Task: estimate the ML-DFT (r2SCAN) result for Be3AlH9 (#9).
Answer: stiffness coefficient c13 11 GPa